Formula  Symmetry  Functional  Resistivity at 300 K [μΩ cm]
Y3BeB5 (yttrium beryllium boride)  Cmcm  ML-DFT-r2SCAN  27.2